{"formula": "amorphous Ir59Y41 oxynitride with 39% N", "xc": "an ML model of a learned potential", "ρ [g/cc]": 5.9}
{"formula": "amorphous La58Al33Si9 oxide", "xc": "an ML model of a learned potential", "ρ [g/cc]": 5.0}